Calculated results with some random noise added

formula & case & theory & binding energy (positive if they attract) (Si_Hf(-1) + Cu_i(+1) → Si_Hf–Cu_i(0)) [eV] \\
\hline
monoclinic HfO2 & Si on Hf's site next to interstitial Cu & approximate HSE06 & 1.27 \\